ML-r²SCAN gives Au3GeAs7 (P2_1/m) a predicted energy band gap of 0.0 eV.